Machine-learning estimates, not calculations

Nb2GaC(0001) [P6_3/mmc]/Ti(10-11) [P6_3/mmc] by ML-predicted r2SCAN+rVV10 → work of separation 4.59 J/m2
Pd2Ge(10-10) [P-62m]/LaOF(100) [P4/nmm] by ML-predicted r2SCAN+rVV10 (remark: this method failed a lab check: work of separation) → work of separation 0.85 J/m2
V5Si3(110) [I4/mcm]/BaS(100) [Fm-3m] by ML-predicted r2SCAN+rVV10 (remark: this method failed a lab check: work of separation) → work of separation 1.16 J/m2
I4mm Pb2ZrTiO6(110) [perovskite (100)] on F-43m BeTe(110) by ML-predicted r2SCAN+rVV10 → work of separation 0.57 J/m2